ML estimates (not first-principles results):

AlBa$_2$O$_3$F (space group P4/nmm) was studied in ML-r2SCAN+U shifted to the HSE06 gap, where its long-wavelength birefringence equals 0.0189.